Mg$_{2}$AuGa (P2$_{1}$/m, #11); ML-r²SCAN; formation enthalpy: -0.39 eV per atom
Ta4Ge (P4/nbm); ML-r²SCAN; plasma frequency: 2.66 eV